ML estimates.

Within ML-r²SCAN+rVV10, amorphous Ti63Mo20La17 oxide (remark: a learned potential made the glass) is found to have a mass per unit volume of 4.82 g/cm^3.
Within ML-DFT (r2SCAN), TiIn3GaFe4Rh5 [P-42m] is found to have a formation enthalpy of -0.36 eV/atom.
Within ML-DFT (r2SCAN), amorphous Sb79Al16La5 oxynitride with 28% N (remark: a learned potential made the glass) is found to have a formation energy per atom of -1.53 eV/atom.
Within ML-hybrid DFT (HSE06), amorphous silicon-antimony-selenium (12 at.% Si, 23 at.% Sb and 65 at.% Se) (remark: a learned potential made the glass) is found to have a predicted bandgap without tail states of 2.20 eV.
the (012) Gd2MgZrO6 surface [No. 14] was studied in ML-DFT (r2SCAN), where its surface energy σ equals 1.39 J/m^2.
the (001) PrPdSc surface [No. 12] was studied in ML-DFT (r2SCAN), where its energy of adsorption of CO (r²SCAN meta-GGA) equals -2.48 eV.
amorphous Ga14Ge16S70 was studied in ML-r²SCAN+D3 (remark: a learned potential made the glass), where its formation energy per atom equals -0.33 eV/atom.
The (110) surface of Cr2SnGeN4 [Pmn21] was studied in ML-DFT (r2SCAN), where its surface energy σ equals 1.03 J/m^2.
K7LiNb8O16F16 [No. 1] was studied in ML-r²SCANh, where its static relative permittivity equals 22.7.
Hf3GeO8 [No. 121] was studied in ML-hybrid DFT (HSE06), where its static relative permittivity equals 23.2.
Within ML-DFT (r2SCAN), Sc3AlC3 [No. 62] is found to have a predicted VBM–CBM gap of 0.00 eV.
A neutral Hf-site vacancy (V_{Hf}) in Hf3Fe2In3 [No. 189] (Hf-rich growth conditions) was studied in ML-DFT (r2SCAN), where its formation energy E_f equals 2.39 eV.
Y6P7 [No. 8] was studied in ML-DFT (r2SCAN), where its predicted VBM–CBM gap equals 0.00 eV.
amorphous Zn30.3W5.8Zr5.4O58.5 was studied in ML-DFT (r2SCAN) (remark: a learned potential made the glass), where its total dielectric constant (electronic + ionic) equals 15.9.
Within ML-DD-RSH-CAM, As vacancy in CdSiAsP [Cc] (remark: further charges may be stable) is found to have a (−/0) CTL above the VBM of 0.74 eV.
Within ML-DFT (r2SCAN), Ba3Y2Si3O12 [Ia-3d] is found to have a κL (avg., isotopically pure, 300 K, r2SCAN-BTE) of 3.4 W/m-K.